Properties predicted by machine learning for materials that may not exist (not calculations).

| formula | symmetry | functional | conduction-band effective mass [m_e] |
|---|---|---|---|
| KCo2ScCl8 | #12 | ML-r2SCAN+U+rVV10 | 21 |
| Mg2SiN4 | #81 | ML-r²SCAN | 1.0 |
| Li2PbO2 | C2/c | ML-r²SCAN | 0.6 |
| BeIn2F8 | #12 | ML-r2SCAN+U | 0.5 |
| NaSrZrSbO6 | #216 | ML-r2SCAN, without spin-orbit coupling, over all directions | 0.5 |
| TiTaO4 | #4 | ML-r²SCAN | 2.3 |
| RbSr2LaTe4 | #109 | ML-r2SCAN+rVV10 | 0.5 |
| Ca2WTeO8 | #82 | ML-r²SCAN | 1.2 |
| BaCu2F12 | P-1 | ML-r2SCAN+rVV10 | 3 |
| MgSr3Sn4O12 | #6 | ML-r²SCAN | 0.3 |
| SrAl2SiO6 | #15 | ML-r²SCAN | 0.5 |
| Ba2MgHfSe5 | #36 | ML-r2SCAN+rVV10 | 0.5 |
| LiInSeS | Cc | ML-r²SCAN | 0.3 |
| KNi2AlO6 | #2 | ML-r2SCAN+U | 5 |
| ordered KYSe0.5S1.5 | #156 | ML-r2SCAN+rVV10 | 0.6 |
| BeZnNCl | #5 | ML-r²SCAN | 0.4 |
| Ba3Sr5Si16 | Pm | ML-r²SCAN | 0.9 |
| Ca6Ag2Te3H2Br2F3 | P-1 | ML-r2SCAN, without spin-orbit coupling, over all directions | 1.0 |
| ordered KCuSe0.5S0.5 | #38 | ML-r2SCAN+rVV10 | 0.5 |
| BeMn3O7·3H2O | #148 | ML-r2SCAN+U+rVV10 | 3 |
| Na10B14O25Cl2 | #196 | ML-r²SCAN | 0.6 |
| Cs2NbBr4F2 | #12 | ML-r2SCAN+rVV10 | 22 |
| NdTiTaO6 | #33 | ML-r²SCAN | 2.5 |
| LuMnVNiO7 | #14 | ML-r2SCAN+U | 4 |
| MnAg(SO4)2 | #2 | ML-r²SCAN | 14 |
| C34H30N4O12 | #2 | ML-r2SCAN+rVV10 | 8 |
| Mg2CdSe3 | #186 | ML-r2SCAN+rVV10 | 0.20 |
| AgSiTaO5 | #15 | ML-r²SCAN | 1.0 |
| Mn4H14N2O10Te2V2 | #2 | ML-r2SCAN+U+rVV10 | 8 |
| C16H10Br2F4N6O2 | P-1 | ML-r2SCAN+rVV10 | 6 |
| Ba2Ti2Te4PtSeO19 | #14 | ML-r2SCAN+rVV10 | 2.4 |
| CsGdHgO3 | #63 | ML-r2SCAN+rVV10 | 0.6 |